{"formula": "Ga2La8Ta", "sg": "P-3m1", "xc": "ML-DFT (r2SCAN)", "spectral width of the hyperbolic regime [eV]": 0.00}
{"formula": "Cu2Ir2La3Y3Zn2", "sg": "P3m1", "xc": "ML-DFT (r2SCAN)", "spectral width of the hyperbolic regime [eV]": 0.00}
{"formula": "Y3Rh9Sb3B2", "sg": "P-62m", "xc": "ML-DFT (r2SCAN)", "spectral width of the hyperbolic regime [eV]": 0.00}
{"formula": "Ca3ScSr3Te8", "sg": "R-3m", "xc": "ML-r2SCAN+rVV10", "spectral width of the hyperbolic regime [eV]": 0.00}
{"formula": "AuIrLa2Mg4", "sg": "Amm2", "xc": "ML-DFT (r2SCAN)", "spectral width of the hyperbolic regime [eV]": 0.00}
{"formula": "Cu4MgO8Sr2", "sg": "Cmmm", "xc": "ML-DFT (r2SCAN)", "spectral width of the hyperbolic regime [eV]": 0.75}
{"formula": "La3Pt2Sn3", "sg": "Cmcm", "xc": "ML-DFT (r2SCAN)", "spectral width of the hyperbolic regime [eV]": 0.00}
{"formula": "Ir2Ni2Sc", "sg": "Immm", "xc": "ML-DFT (r2SCAN)", "spectral width of the hyperbolic regime [eV]": 0.00}